Formula & Space group & Method & Predicted band gap [eV] \\
\hline
orthorhombic Sn2(PO4)Cl & Cmcm & ML-HSE06 & 3.42 \\
tetragonal LaMnAsO & P4/nmm & ML-HSE06 & 1.69 \\
monoclinic LuF3 & P21/c & ML-HSE06 & 9.85 \\
trigonal CdGaS2Cl & P-3m1 & ML-HSE06 & 2.38 \\